Surrogate-model predictions

| Crystal | Theory | Remark | Work of separation [J/m²] |
|---|---|---|---|
| Ni (111) (Fm$\bar{3}$m)/ScGe (111) (Cmcm) stack | surrogate r2SCAN+rVV10 | - | 3.2 |
| Fm-3m LaMg3(111) on Fd-3m ZrW2(111) | surrogate r2SCAN+rVV10 | - | 3.8 |
| TiSi (110) (Pnma)/Ba$_3$SiO$_5$ (112) (I4/mcm) stack | surrogate r2SCAN+rVV10 | this method failed a lab check: work of separation | 1.2 |
| Li (110) (Im$\bar{3}$m)/CrO$_2$ (110) (P4$_2$/mnm) stack | surrogate r2SCAN+rVV10 | - | 3.4 |
| Pnma SrNbO3(100) on Fm-3m Mg2Si(110) | surrogate r2SCAN+rVV10 | this method failed a lab check: work of separation | 1.4 |
| HfSi (210) (Pnma)/TiS$_3$ (001) (P2$_1$/m) stack | surrogate r2SCAN+rVV10 | this method failed a lab check: work of separation | 1.2 |
| Ba(110) on NiSi2(111) (fluorite structure) | surrogate r2SCAN+rVV10 | this method has passed no lab check, and failed one on pairs that react | 2 |
| Ba$_4$Sb$_2$O (001) (I4/mmm)/La$_2$Sn$_2$O$_7$ (100) (Fd$\bar{3}$m) stack | surrogate r2SCAN+rVV10 | - | 2.6 |
| Ag$_3$PS$_4$ (010) (Pmn2$_1$)/Er$_2$O$_2$Se (0001) (P$\bar{3}$m1) stack | surrogate r2SCAN+rVV10 | - | 0.6 |
| NdHg (110) (Pm$\bar{3}$m)/Mg (10$\bar{1}$0) (P6$_3$/mmc) stack | surrogate r2SCAN+rVV10 | - | 1.6 |
| Pnnm Zr2Se(010) on Pnma GeS(100) | surrogate r2SCAN+rVV10 | this method failed a lab check: work of separation | 2.1 |
| BaMoO$_3$ (100) (Pm$\bar{3}$m)/TaC (100) (Fm$\bar{3}$m) stack | surrogate r2SCAN+rVV10 | - | 1.6 |
| LiBr (110) (Fm$\bar{3}$m)/CuCl (110) (F$\bar{4}$3m) stack | surrogate r2SCAN+rVV10 | - | 0.5 |
| Fm-3m PtIn2(110) on Pm-3n V3Si(100) | surrogate r2SCAN+rVV10 | - | 2.7 |
| Pmmn Cu3Sn(001) on I-42d MgSiAs2(110) | surrogate r2SCAN+rVV10 | this method failed a lab check: work of separation | 1.2 |
| Pm-3m VRh3(110) on Pnma GdGaO3(100) | surrogate r2SCAN+rVV10 | this method failed a lab check: work of separation | 2.9 |